Estimates, from a fitted model

For each compound: ML-estimated forbidden gap [eV]; ML-estimated formation enthalpy [eV per atom]; ML-estimated atomic volume Ω [Å³]
Sr2Ti0.95Zr0.05O4 3.5, -3.4, 13.67
Mg0.85Zn0.15SiP2 2.2, -0.53, 20.4
KMn2I3O13 2.0, -0.9, 14.87
Sr3Gd2(PSe4)4 2.1, -1.1, 26.9
GaHI0.1Cl1.9 5.3, -0.8, 23.6
In2BP2.25V0.75O12 [P6_3/m, #176] 3.6, -2.4, 12.52
Rb2Te0.92S0.08 2.7, -1.2, 48.7
Rb1.6Na0.4PdC2 2.7, -0.04, 25.1
SiI2 2.8, -0.34, 37.8
ZnSb0.95Sn0.05 0.62, -0.09, 25.2
Ba5B3O9Cl 5.1, -3.1, 17.13
CoSb2MoO7 2.3, -1.6, 14.50
RbPbCl3 3.2, -1.6, 32.1
K2Sn(BS2)2 2.6, -0.9, 23.6
Rb2Mn0.75Ge0.25Br6 2.0, -1.4, 32.2
K2SiTeO6 4.3, -2.2, 13.64
Sn0.89Ca0.11S 1.2, -0.66, 24.6
Mo0.49W0.51PbO4 3.6, -1.9, 14.92
Mg0.6Hg0.4S 2.6, -1.1, 23.2
Eu0.98Ca0.02Zn2P2 1.3, -0.9, 20.4
KYb(MoS4)2 [C2/c] 1.4, -1.0, 24.6
VRhSeF 0.66, -1.4, 14.41
O7Pr2Se2 [P42/ncm] 4.5, -2.4, 14.40
PrMgPO 2.2, -2.3, 18.61